According to ML-HSE06 on a learned potential's paths, Be vacancy migration in orthorhombic Be2CdS3 (Fdd2, No. 43) (ion charge: 2, path: the easiest) has a diffusion barrier of 1.28 eV.